A fitted model's guesses for materials that may not exist (not calculations).

Fe9GeTa2 [I4/mmm] was studied in ML-r2SCAN, where its lowest plasma frequency equals 2.71 eV.